Rough figures, taken from calculations and perturbed at random.

Method: approximate hybrid DFT (HSE06); property: metastable trap depth Ec − Et (2+/+); structure: a tin–oxygen defect pair (Sn(Ga)–O(N)) in GaN; value: 1.02 eV.
Method: approximate hybrid DFT (HSE06); property: metastable trap depth Ec − Et (0/-); structure: Mg on C's site next to S on C's site in C (Fd-3m); value: 0.33 eV.
The entry for a hafnium–chlorine defect pair (Hf(Al)–Cl(O)) in sapphire (Al₂O₃) (remark: Cl_O–Hf_Al(0) has rearranged away from the named sites; the host may rearrange around Cl_O–Hf_Al(0)) records the approximate hybrid DFT (HSE06) metastable trap depth Ec − Et (0/-) as about 0.36 eV.
Method: approximate hybrid DFT (HSE06); property: metastable trap depth Ec − Et (0/-); structure: a vacancy of S next to a vacancy of Zn in zinc-blende ZnS (F-43m); value: about 0.1 eV.
